Machine-learning estimates, not calculations

| Formula | Theory | Remark | Work of separation [J m⁻²] |
|---|---|---|---|
| Bi (0001)/Ti-ended Ti₅Si₃ (0001) | ML-estimated r²SCAN+rVV10 | this method has passed no lab check, and failed one on pairs that react | 2 |
| ZrGe₂ (010)/RuSi (100) junction | ML-estimated r²SCAN+rVV10 | this method failed a lab check: work of separation | 3.12 |